Surrogate-model predictions for real and hypothetical materials (not calculations).

ML-r2SCAN+U run on Cs3U2SCl10 [I4/mmm] finished: mean electron effective mass = 11 m_e
ML-r2SCAN+rVV10 run on Tl2MoS4 [Pnma] finished: mean electron effective mass = 1.5 m_e